Learned estimates of DFT results for known or invented materials

| Formula | Symmetry | Method | ρ(300 K) [uOhm cm] |
|---|---|---|---|
| monoclinic Sc3V3Ir4Ru2 | P2/m, no. 10 | ML-PBEsol + SOC | 36.9 |
| orthorhombic WP | Pnma, no. 62 | ML-r2SCAN | 41.6 |
| cubic BaHf21Zn5Au2 | Fm-3m, no. 225 | ML-r2SCAN | 130 |
| tetragonal Mg6Al9Ni5 | I4/mmm, no. 139 | ML-r2SCAN | 16.1 |
| tetragonal Mn3V4CrFe | P4, no. 75 | ML-r2SCAN | 18.4 |
| CaAg2 | Fd-3m | ML-r2SCAN | 8.0 |
| LiRhAl2 | Fm-3m | ML-PBEsol | 7.7 |
| Y2Sc22Si3Se6S15 | C2/m | ML-r2SCAN | 33.2 |